Properties predicted by machine learning for possibly hypothetical materials (not simulated directly).

compound, symmetry, case, theory, remark, result
Cu6 S8 Se4 Sn3 Zn3, Cm, H_i defect, "an ML model of the study of a defect (r²SCAN, against HSE06's band edges)", further charges may be stable, "energy of formation of the defect with the Fermi energy at the gap centre, in the growth limit that favours it 1.42 eV"
Cu2GaAlSe4, I-42m, "interstitial Mg, in the growth that favours it most", ML-r²SCAN with HSE06 band edges, further charges may be stable, formation energy ΔEf with the Fermi level at the center of the bandgap 2.59 eV
InSbSe, Pm, "Cl on Se's site, in the growth that favours it most", ML-r²SCAN+rVV10 with HSE06 band edges, further charges may be stable, formation energy ΔEf with the Fermi level at the center of the bandgap 0.89 eV
AlN, P63mc, "Al on N's site, in the growth that favours it most", ML-r²SCAN with HSE06 band edges, further charges may be stable, formation energy ΔEf with the Fermi level at the center of the bandgap 7.08 eV
Ag2 Ga2 S3 Se1, C2, Si_Ga defect, "an ML model of the study of a defect (r²SCAN, against HSE06's band edges)", further charges may be stable, "energy of formation of the defect with the Fermi energy at the gap centre, in the growth limit that favours it 0.41 eV"
Sr2La3Ir5Se15, Pnma, "La vacancy, in the growth that favours it most", ML-r²SCAN with HSE06 band edges, further charges may be stable, formation energy ΔEf with the Fermi level at the center of the bandgap 1.29 eV
Ag2Al2Te3S, C2, "interstitial H, in the growth that favours it most", ML-r²SCAN+rVV10 with HSE06 band edges, further charges may be stable, formation energy ΔEf with the Fermi level at the center of the bandgap 1.62 eV
As1 Ba1 Se3, P21/c, "F_Se defect, in the growth environment that most promotes this defect", ML-r²SCAN+rVV10 with HSE06 band edges, further charges may be stable, formation energy ΔEf with the Fermi level at the center of the bandgap 1.22 eV
Cs1 Se3 Te1, P21/c, "N_Se defect, in the growth environment that most promotes this defect", ML-r²SCAN+rVV10 with HSE06 band edges, further charges may be stable, formation energy ΔEf with the Fermi level at the center of the bandgap 3.08 eV
N1 O1 S2 Tb3, C2/m, "v_S defect, in the growth environment that most promotes this defect", ML-r²SCAN with HSE06 band edges, further charges may be stable, formation energy ΔEf with the Fermi level at the center of the bandgap 0.75 eV
Ca1 O6 Ta1 Y1 Zn1, P21, H_i defect, "an ML model of the study of a defect (r²SCAN, against HSE06's band edges)", further charges may be stable, "energy of formation of the defect with the Fermi energy at the gap centre, in the growth limit that favours it 1.02 eV"
Pb3ZrTi2O9, Pmm2, "substitutional erbium impurity at the lead site, in the growth regime where the defect forms most readily", ML-r²SCAN with HSE06 band edges, further charges may be stable, formation energy ΔEf with the Fermi level at the center of the bandgap 0.32 eV
SrCaSi, Pnma, interstitial B, "an ML model of the study of a defect (r²SCAN, against HSE06's band edges)", further charges may be stable, "energy of formation of the defect with the Fermi energy at the gap centre, in the growth limit that favours it 2.07 eV"
Ge2 P3 Si1, C2/m, Fe_P defect, "an ML model of the study of a defect (r²SCAN, against HSE06's band edges)", further charges may be stable, "energy of formation of the defect with the Fermi energy at the gap centre, in the growth limit that favours it 2.75 eV"
Ge1 Hf3 O8, I-42m, "Cl_O defect, in the growth environment that most promotes this defect", ML-r²SCAN with HSE06 band edges, further charges may be stable, formation energy ΔEf with the Fermi level at the center of the bandgap 2.42 eV
Hf1 Nb2 O8 Zn1, P2, "v_Nb defect, in the growth environment that most promotes this defect", ML-r²SCAN with HSE06 band edges, further charges may be stable, formation energy ΔEf with the Fermi level at the center of the bandgap 4.86 eV
C8H2Ag5N5O9, P-1, "N_i defect, in the growth environment that most promotes this defect", ML-r²SCAN with HSE06 band edges, further charges may be stable, formation energy ΔEf with the Fermi level at the center of the bandgap 2.78 eV
BaZn2O2, I41/amd, "interstitial Ba, in the growth that favours it most", ML-r²SCAN with HSE06 band edges, further charges may be stable, formation energy ΔEf with the Fermi level at the center of the bandgap 2.30 eV
CaAl2O4, P21/c, "Mg on Al's site, in the growth that favours it most", ML-r²SCAN with HSE06 band edges, further charges may be stable, formation energy ΔEf with the Fermi level at the center of the bandgap 1.03 eV
barium fluorogermanate, R-3m, "Ga_Ge defect, in the growth environment that most promotes this defect", ML-r²SCAN with HSE06 band edges, further charges may be stable, formation energy ΔEf with the Fermi level at the center of the bandgap -0.95 eV
Ca1 Sc2 Se4, Fd-3m, Ag_i defect, "an ML model of the study of a defect (r²SCAN+rVV10, against HSE06's band edges)", further charges may be stable, "energy of formation of the defect with the Fermi energy at the gap centre, in the growth limit that favours it 0.50 eV"
kieserite (MgSO4·H2O), -, "F_O defect, in the growth environment that most promotes this defect", ML-r²SCAN with HSE06 band edges, further charges may be stable, formation energy ΔEf with the Fermi level at the center of the bandgap 1.83 eV
ordered Cd0.2Zn0.8Se, I-4, "Zn_Se defect, in the growth environment that most promotes this defect", ML-r²SCAN with HSE06 band edges, further charges may be stable, formation energy ΔEf with the Fermi level at the center of the bandgap 2.25 eV
B3 N3 Te1 Zn1, P-3, Fe_i defect, "an ML model of the study of a defect (r²SCAN+rVV10, against HSE06's band edges)", further charges may be stable, "energy of formation of the defect with the Fermi energy at the gap centre, in the growth limit that favours it 3.05 eV"
Cs2NaErCl6, Fm-3m, "Cl vacancy, in the growth that favours it most", ML-r²SCAN+rVV10 with HSE06 band edges, further charges may be stable, formation energy ΔEf with the Fermi level at the center of the bandgap -0.36 eV
MgCdTe2, P-4m2, I on Te's site, "an ML model of the study of a defect (r²SCAN+rVV10, against HSE06's band edges, with one trapped carrier's self-interaction removed)", further charges may be stable, "energy of formation of the defect with the Fermi energy at the gap centre, in the growth limit that favours it 0.27 eV"
Ca2ZrO4, Pbam, "Al on Zr's site, in the growth that favours it most", ML-r²SCAN with HSE06 band edges, further charges may be stable, formation energy ΔEf with the Fermi level at the center of the bandgap 0.71 eV
NdOCl, P4/nmm, "N on O's site, in the growth that favours it most", ML-r²SCAN with HSE06 band edges, further charges may be stable, formation energy ΔEf with the Fermi level at the center of the bandgap 0.93 eV
boron nitride, P63mc, "O_N defect, in the growth environment that most promotes this defect", ML-r²SCAN with HSE06 band edges, further charges may be stable, formation energy ΔEf with the Fermi level at the center of the bandgap 1.95 eV
H3 Li2 N1 Te1, C2/m, "In_H defect, in the growth environment that most promotes this defect", ML-r²SCAN with HSE06 band edges, further charges may be stable, formation energy ΔEf with the Fermi level at the center of the bandgap 1.96 eV
As1 Li1 Na2, P63/mmc, "Li_As defect, in the growth environment that most promotes this defect", ML-r²SCAN+rVV10 with HSE06 band edges, further charges may be stable, formation energy ΔEf with the Fermi level at the center of the bandgap 1.55 eV
Hg1 Mg1 Se4 Zn2, I-42m, "Sc_Zn defect, in the growth environment that most promotes this defect", ML-r²SCAN+rVV10 with HSE06 band edges, further charges may be stable, formation energy ΔEf with the Fermi level at the center of the bandgap 0.73 eV